ML-DFT-r2SCAN predicts that FeSb6Ge [P4/mmm] has an absorptive part of the interband relative permittivity at 5 eV of 5.96.